Estimated by a model fitted to DFT

formula, theory, work of separation [J/m²]
R-3m MgAl2Se4(0001) on P21/c La2SiO5(100), estimated r²SCAN+rVV10, 0.3
InPS4(100) [I-4] deposited on tin selenide (100) [Pnma], estimated r²SCAN+rVV10, 0.2